At the ML-r²SCAN+U and HSE06 level, monoclinic Ra₂HfCaSe₆ (C2/m) shows an ε_inf of 6.67.
At the ML-DFT-r2SCAN level, orthorhombic ordered Sc₀.₂₅Al₀.₇₅N (Pmn2₁) shows an ε_inf of 4.86.
At the ML-DFT-HSE06 level, monoclinic BiGa₂O₅ (Pc) shows an ε_inf of 4.88.
At the ML-DFT-r2SCAN level, hexagonal ordered Mg₀.₆Cd₀.₄As₂ (P6₃) shows a r2SCAN electronic dielectric constant of 10.7.
According to ML-DFT-HSE06, KYF6 (R-3m) has an ε_inf of 2.11.
At the ML-DFT-r2SCAN level, Y3BiO7 (P-1) shows a r2SCAN electronic dielectric constant of 4.44.
According to ML-DFT-r2SCAN, monoclinic Na₂CdSiTeS₃ (Cm) has a r2SCAN electronic dielectric constant of 4.77.
According to ML-r²SCAN+U and HSE06, triclinic La₈V₂W₃O₂₅ (P1) has an ε_inf of 4.35.
According to ML-DFT-r2SCAN, Sr3Fe2O6 (I4/mmm) has a r2SCAN electronic dielectric constant of 4.55.
According to ML-DFT-HSE06, triclinic Cs₅NaAgP₃O₁₀ (P1̄) has an ε_inf of 2.55.
At the ML-DFT-r2SCAN level, HfZr2O6 (Pca21) shows a r2SCAN electronic dielectric constant of 4.93.
At the ML-r²SCAN+U and HSE06 level, AgCrF6 (R-3) shows an ε_inf of 4.01.